Surrogate-model predictions

film of Ir(111) on ZrB2(10-11) / ML-estimated r²SCAN+rVV10 / interfacial work of separation 4.85 J m-2